Estimates for ideal, clean interfaces

We ran surrogate r2SCAN+rVV10 on rhombohedral SmSI (0001) on rhombohedral TlBiTe2 (01-12) and found that its interface separation energy is 0.25 J/m^2.
We ran surrogate r2SCAN+rVV10 on tetragonal VNi3 (101) on cubic KBr (110) (remark: this method failed a lab check: work of separation) and found that its interface separation energy is 0.64 J/m^2.
When Pm-3m LaCd(110) on R3m BaTiO3(11-20) is calculated with surrogate r2SCAN+rVV10 (remark: this method failed a lab check: work of separation), the interface separation energy is 2.29 J/m^2.
When δ-Ni2Si (001) on tetragonal Co2B (110) is calculated with surrogate r2SCAN+rVV10, the interface separation energy is 4.95 J/m^2.
When fcc Au (100) on tetragonal YPO4 (110) is calculated with surrogate r2SCAN+rVV10 (remark: this method failed a lab check: work of separation), the interface separation energy is 0.6 J/m^2.
We ran surrogate r2SCAN+rVV10 on fcc Ag (111) on rhombohedral NaHoS2 (10-11) (remark: this method failed a lab check: work of separation) and found that its interface separation energy is 0.8 J/m^2.
When tetragonal Y2BiO2 (001) on orthorhombic Pd2B (010) is calculated with surrogate r2SCAN+rVV10, the interface separation energy is 2.75 J/m^2.
When cubic TiN (100) on tetragonal V5Si3 (101) is calculated with surrogate r2SCAN+rVV10, the interface separation energy is 2.26 J/m^2.
We ran surrogate r2SCAN+rVV10 on tetragonal Ta5Ge3 (110) on CsCl-type TbZn (111) and found that its interface separation energy is 3.34 J/m^2.
We ran surrogate r2SCAN+rVV10 on fcc Cu (110) on FeB-type ZrGe (010) and found that its interface separation energy is 2.78 J/m^2.
We ran surrogate r2SCAN+rVV10 on Pm-3m Ni3Ge(111) on P42/nmc ZrO2(001) (remark: this method failed a lab check: work of separation) and found that its interface separation energy is 1.14 J/m^2.
When the Zn (0001)/TaSi2 (0001) interface is calculated with surrogate r2SCAN+rVV10 (remark: this method has passed no lab check, and failed one on pairs that react), the work of interfacial separation per unit area is 2.19 J/m^2.
We ran surrogate r2SCAN+rVV10 on cubic CoAl (110) on rhombohedral Ga3PO7 (11-20) (remark: this method failed a lab check: work of separation) and found that its interface separation energy is 2.47 J/m^2.
We ran surrogate r2SCAN+rVV10 on orthorhombic IrSi (101) on cubic CoSi (110) and found that its interface separation energy is 3.25 J/m^2.
We ran surrogate r2SCAN+rVV10 on F-43m GaAs(100) on I-4 Cu2ZnSnS4(100) and found that its interface separation energy is 2.79 J/m^2.
When rock-salt ThP (100) on hexagonal perovskite Ba5Ta4O15 (0001) is calculated with surrogate r2SCAN+rVV10 (remark: this method failed a lab check: work of separation), the interface separation energy is 0.62 J/m^2.